# Machine-learning estimates for real and hypothetical materials

1. Ni$_{2}$HfGe (nickel hafnium germanide) (space group Fm$\bar{3}$m, No. 225), (100)-oriented surface: ML-r²SCAN work function 4.4 eV
2. HfMoGe (space group Pnma): ML-r²SCAN mean linear thermal expansion at 300 K 7 ppm/K
3. Cr$_{3}$CoAs$_{4}$ (chromium cobalt arsenide) (space group Amm2, No. 38): ML-r²SCAN plasma frequency 2.8 eV
4. Ta$_{3}$Sc$_{5}$ intermetallic (space group P4/mmm, No. 123): ML-PBEsol shear modulus 39 GPa
5. cubic CdS(110)/RbCaF$_{3}$(100): ML-r2SCAN+rVV10 (remark: this method failed a lab check) work of separation 0.5 J/m²
6. CrGaCo$_{2}$F$_{10}$ (chromium gallium cobalt fluoride) (space group P4/mmm, No. 123), (102)-oriented surface, from the bulk band edges: ML-r2SCAN+U ionization potential 7.4 eV
7. NaSr$_{2}$Co$_{8}$Al$_{6}$Ge$_{2}$ (space group R3m, No. 160): ML-r²SCAN plasma frequency 2.7 eV
8. glassy tantalum titanium oxide (Ti/(Ta+Ti) = 0.27): ML-r²SCAN (remark: a learned potential made the glass) static dielectric constant 21
9. CaTiNbIr$_{2}$ intermetallic (space group I$\bar{4}$m2, No. 119), (001)-oriented surface: ML-r²SCAN work function 3.1 eV
10. Ta$_{0.7}$Lu$_{0.3}$O$_{2.2}$/GaP gate stack: ML-r2SCAN with hybrid band edges (remark: a learned potential made the glass; this method failed a lab check) electron barrier 0.9 eV
11. glassy barium zirconium calcium oxide (Zr/(Ba+Zr+Ca) = 0.33, Ca/(Ba+Zr+Ca) = 0.25): ML-r2SCAN+rVV10 (remark: a learned potential made the glass) density 4.9 g/cm³
12. Ba$_{2}$Y$_{2}$O$_{5}$ (barium yttrium oxide) (space group C2/m, No. 12), (010)-oriented surface, from the bulk band edges: ML-HSE06 ionization potential 4.3 eV
13. glassy titanium niobium zirconium oxide (Nb/(Ti+Nb+Zr) = 0.23, Zr/(Ti+Nb+Zr) = 0.19): ML-r2SCAN+rVV10 (remark: a learned potential made the glass) formation energy -3.3 eV/atom
14. Cs3SrBiZrTe3 (space group P-1), (001) surface: ML-r²SCAN surface energy 0.1 J/m2
15. Ca$_{2}$OsH$_{6}$ (calcium osmium hydride) (space group Fm$\bar{3}$m, No. 225): ML-r2SCAN, quasi-harmonic to first order mean linear thermal expansion at 300 K by r2SCAN 17 10⁻⁶/K
16. SrTiO3/Sr0.5Ca0.5HfO3 on KTaO3(001): an ML model of a dielectric-dependent hybrid+SOC (remark: this method failed a lab check) electron barrier from the first layer into the second 2.3 eV
17. LuSi on c-BN(110): ML-r2SCAN with HSE06 band edges (remark: this method failed a lab check) electron barrier 2.9 eV
18. PbSnO$_{3}$/AgNbO$_{3}$ on a (001) SrSnO$_{3}$ substrate: an ML model of a dielectric-dependent hybrid+SOC (remark: this method failed a lab check) electron barrier from the first layer into the second -0.6 eV
19. Sr$_{3}$Se$_{2}$S (space group P2/m, No. 10): ML-r2SCAN+rVV10 predicted band gap 2.6 eV
20. P63/mmc SrIn2P2(0001) on R-3m Bi2Te2S(0001): ML-r2SCAN+rVV10 with HSE06 band edges valence offset (film less substrate) 0.8 eV
21. HfB$_{2}$(10$\bar{1}$1)/Mo(100): ML-r2SCAN+rVV10 (remark: this method failed a lab check) work of separation 4.7 J/m²
22. SiOS (space group P2$_{1}$2$_{1}$2$_{1}$, No. 19), S self-interstitial: ML-r2SCAN with HSE06 band edges (remark: further charges may be stable) transition level above valence band (+1/0) 0.9 eV
23. Ta$_{4}$VSn$_{2}$Se$_{11}$ (tantalum vanadium tin selenide) (space group P$\bar{6}$2m, No. 189): ML-r²SCAN bulk modulus 41 GPa
24. amorphous Mo72Si28 oxide: ML-r2SCAN+rVV10 (remark: a learned potential made the glass) formation energy -2.4 eV/atom
25. Ta$_{3}$V deposited on ZrO$_{2}$: ML-r²SCAN (remark: a learned potential made the glass) unrelaxed work of separation 3.8 J/m²
26. Mo(111) contact to 1L-MoSSe (S side down): ML-r2SCAN+rVV10 unrelaxed work of separation 2.4 J/m²
27. CuGa(CN)$_{4}$ (space group P$\bar{4}$3m, No. 215), paired N-on-C and C-on-N antisites, charge: 0: ML-r²SCAN energy to exchange two nearby atoms 1.5 eV
28. CdS$_{0.5}$Se$_{0.5}$/In$_{0.625}$Al$_{0.375}$As$_{0.875}$P$_{0.125}$ on a (001) InP substrate: ML-HSE06+SOC (remark: this method failed a lab check) electron barrier from the first layer into the second 0.4 eV
29. LaCd(110)/CrN(100) stack: ML-r2SCAN+rVV10 with HSE06 band edges (remark: this method failed a lab check) electron barrier 0.4 eV
30. Rb2Li5Sb2 (space group I41/a): ML-r2SCAN+rVV10 formation energy -0.6 eV/atom
31. ordered InSb$_{0.5}$As$_{0.5}$(010) (space group P2$_{1}$2$_{1}$2$_{1}$, No. 19): ML-r2SCAN+rVV10 ionization potential 4.9 eV
32. KC$_{2}$H$_{3}$O$_{3}$ bilayer: ML-r2SCAN+rVV10 (remark: this method failed a lab check) work of separation 0.22 J/m²